Estimated by a model fitted to DFT

| Formula | Theory | Remark | Work of separation W_sep [J m⁻²] |
|---|---|---|---|
| Pm-3m FeNi3(100) on P42/mnm TaO2(100) | ML-r2SCAN+rVV10 | - | 2.31 |
| CoCr₂O₄(100) [Fd3̄m] covered by TiAlN₂(001) [P4/mmm] [rock salt (100)] | ML-r2SCAN+rVV10 | this method failed a lab check: work of separation | 3.61 |
| AgCuS(010) [Cmcm] covered by IrO₂(100) [P4₂/mnm] | ML-r2SCAN+rVV10 | this method failed a lab check: work of separation | 1.47 |
| LuPd(100) [Pm3̄m] covered by Nb₄N₅(100) [I4/m] | ML-r2SCAN+rVV10 | - | 3.62 |
| P4/mmm NbIr(101) on R-3c Ti2O3(11-20) | ML-r2SCAN+rVV10 | - | 3.57 |
| LiPb(112̄0) [R3̄m] covered by Mo₂GaC(0001) [P6₃/mmc] | ML-r2SCAN+rVV10 | - | 2.63 |
| BeSiN₂(100) [Pna2₁] covered by GaPO₄(101̄0) [P3₁21] | ML-r2SCAN+rVV10 | - | 1.71 |
| La₂Sn₂O₇(100) [Fd3̄m] covered by ZrRh₃(100) [Pm3̄m] | ML-r2SCAN+rVV10 | this method failed a lab check: work of separation | 2.22 |
| Mg(0001) [P6₃/mmc] covered by ThP(100) [Fm3̄m] | ML-r2SCAN+rVV10 | - | 1.11 |
| BaSiF₆(112̄0) [R3̄m] covered by As₂Se₃(010) [P2₁/c] | ML-r2SCAN+rVV10 | - | 0.24 |
| P-6m2 MoC(10-10) on P42/mnm MgTa2O6(100) | ML-r2SCAN+rVV10 | this method failed a lab check: work of separation | 0.82 |
| SiO₂(100) [P4₃2₁2] covered by Ga(100) [Cmce] | ML-r2SCAN+rVV10 | this method failed a lab check: work of separation | 2.01 |